Machine-learning estimates, not calculations

| Crystal | Space group | Case | Method | Remark | Result |
|---|---|---|---|---|---|
| m-HfO$_{2}$ | - | complex of the hafnium vacancy and antisite oxygen on the hafnium sublattice | ML-estimated HSE | shallow levels aren't counted | (4−/3−) transition level above the valence band 2.32 eV |
| theta-Al$_{2}$O$_{3}$ | C2/m | complex of carbon at an interstitial site and cadmium substituting for aluminum | surrogate HSE | shallow levels aren't counted | (0/+) donor level above the valence band 2.37 eV |